Machine-learning estimates for known or invented materials (not simulated directly)

Compound; Space group; System; Functional; Remark; Result
Ga(010)/BeO(11−20); -; -; ML-r2SCAN+rVV10 with HSE06 band edges; -; electron barrier 5.2 eV
CaH6KRh; #216; -; ML-r²SCAN; -; shear modulus 26 GPa
Ag2Lu2Zn; #127; (2 1 0) slab; an ML model of the study of adsorption in HSE06+D4 (starting from r2SCAN's structures); -; adsorption energy of H by HSE06+D4 -0.9 eV
a-Al0.93Mg0.07O1.465; -; -; ML-r2SCAN+rVV10; a learned potential made the glass; formation energy -3.2 eV/atom
1L-α-In2Se3 (octahedral In down)/Au(111) interface; -; -; ML-r2SCAN+rVV10 with HSE06 band edges; this method failed a lab check; electron barrier -0.4 eV
a-SiSrTaOxNy (Si:Sr:Ta = 42:32:26, O:N = 77:23); -; -; ML-HSE; a learned potential made the glass; estimated gap with tail states 3.9 eV
amorphous Mo67Sr33 oxide; -; -; ML-r2SCAN with HSE06's shift; "a learned potential made the glass; this method failed a lab check"; estimated Tauc gap 4.3 eV
Pt3Si2Ti; #189; -; ML-r²SCAN; -; bulk modulus 213 GPa